A fitted model's guesses for possibly hypothetical materials (not calculations).

TiAl(101) bonded to ilmenite-type MgTiO3(10−14); ML-r²SCAN+rVV10 (remark: this method failed a lab check); work of separation 1.66 J m⁻²
Li2Se2 (P6_3/mmc, no. 194), lithium diffusion via vacancies, ion charge: 1, path: the easiest; ML-HSE06 on a learned potential's paths; diffusion energy barrier 0.23 eV
GeSi6C7 (P6_3, no. 173); ML-DFT (r2SCAN); ΔH_f -0.20 eV per atom
tetragonal AgAlSe2(110) with a tetragonal BaSrTi2O6(100) [perovskite (110)] overlayer; ML-r²SCAN+rVV10 (remark: this method failed a lab check); work of separation 1.24 J m⁻²